Properties predicted by machine learning for materials that may not exist (not calculations):

ML-hybrid DFT (HSE06) predicts that Nb on Fe's site in BaFe4O7 (P-31c) (remark: further charges may be stable) has a trap level Et − Ev (0/-) of 3.21 eV.
ML-DFT (r2SCAN) predicts that Ba4Cu12Si3Ge (Pmma) has a ΔHf of -0.21 eV per atom.
ML-DFT (r2SCAN) gives a BaPtMn(110) slab (P2_13) a work function φ of 2.16 eV.
ML-r2SCAN+rVV10 predicts that a-Hf-Zr-Si-Ta-O-N (cation ratio Hf:Zr:Si:Ta = 47:23:21:9, N/(N+O) = 0.13) (remark: a learned potential made the glass) has a formation energy E_f of -3.20 eV per atom.
ML-hybrid DFT (HSE06) gives a NaCr6Cl13(10-1) slab (P-1) (from the bulk band edges) an ionisation energy of 6.28 eV.
ML-DFT (r2SCAN) gives YMn2FePt4Ga2 (C2/m) a shear modulus of elasticity of 45.6 GPa.
ML-HSE06 with spin–orbit coupling gives the junction between InGaAs (In fraction 0.25) and GaPSb (Sb fraction 0.4375), (001) orientation, at the in-plane lattice constant of In0.25Al0.75As (remark: this method failed a lab check) a conduction band step from In0.25Ga0.75As to GaP0.5625Sb0.4375 of 0.66 eV.
ML-DFT (r2SCAN) predicts that a-SiMgScOx (Si:Mg:Sc = 77:13:10) (remark: a learned potential made the glass) has an energy of formation of -2.97 eV per atom.
ML-r2SCAN+rVV10 predicts that amorphous Cr66N26H8 at 2.304 g/cm³ (remark: a learned potential made the glass) has a Young's modulus E of 177 GPa.
ML-r2SCAN+rVV10 with HSE06 band edges predicts that a cubic YZn(100) contact on trigonal BaMg2Sb2(10-11) (remark: this method failed a lab check) has an n-type Schottky barrier height of 0.18 eV.
ML-r2SCAN+rVV10 with HSE06 band edges gives a cubic HfW2(111) contact on rhombohedral NdAlO3(0001), coincidence cell 4 (remark: this method failed a lab check; 4f levels left out) an n-type Schottky barrier height of 1.41 eV.
ML-HSE06 with spin–orbit coupling gives the junction between AlAsP (P fraction 0.25) and Hg0.375Zn0.4375Cd0.1875S, (110) orientation, at the in-plane lattice constant of Zn0.625Cd0.375S0.125Se0.875 (remark: this method failed a lab check) a valence band step from Hg0.375Zn0.4375Cd0.1875S to AlAs0.75P0.25 of 0.65 eV.
ML-RPBE gives a Ga2CoCu4Pd6(131) slab (C2/m) an energy of hydrogen adsorption with the revised Perdew–Burke–Ernzerhof (RPBE) functional of -0.30 eV.
ML-r2SCAN, quasi-harmonic to first order gives Ca2Fe3Cu4Pd15 (Fmm2) a r2SCAN-calculated average linear thermal expansivity at T = 300 K of 13.3 ppm/°C.
ML-DFT (r2SCAN) gives an Ag5CuV2O8(100) slab (P1) an E_ads of NH3 (r2SCAN) of -1.08 eV.
ML-r2SCAN with HSE06 band edges gives a substitutional magnesium impurity at the erbium site (MgEr) in Er2O2Se (erbium oxyselenide) (P6_3/mmc) (remark: further charges may be stable; 4f levels left out) a trap level Et − Ev (0/-) of 0.15 eV.
ML-r2SCAN+rVV10 predicts that Cs2Cu2SeS (Amm2) has a shear modulus of elasticity of 6.3 GPa.
an ML model of the study of a defect (r2SCAN, against HSE06's band edges) gives interstitial hydrogen (H_i) in ordered In0.5Ga1.5O3 (Cm) (remark: further charges may be stable) a mid-gap defect formation energy in the most favourable chemical-potential limit of -0.55 eV.
ML-hybrid DFT (HSE06) predicts that LiTa3O8 (Ia-3) has an ion-clamped dielectric constant of 4.56.
ML-hybrid DFT (HSE06) gives a substitutional cobalt impurity at the aluminum site (CoAl) in La4Al2O9 (P2_1/c) (remark: further charges may be stable) a trap level Et − Ev (0/-) of 2.78 eV.
ML-r2SCAN+U predicts that K/Nb site exchange in KNb8O14 (Pbam) (charge: 0) has a formation energy of a close antisite pair of 5.56 eV.
ML-DFT (r2SCAN) predicts that RaTlC6F7 (R3) has a r2SCAN high-frequency relative permittivity of 2.59.
ML-r2SCAN with HSE06 band edges predicts that a Zr5Ge3 contact on diamond(001) (remark: this method failed a lab check) has an n-type Schottky barrier height of 3.97 eV.
ML-r2SCAN+rVV10 with HSE06 band edges gives an Au(001)/Mg-ended KMgF3(001) stack an n-type Schottky barrier height of 5.30 eV.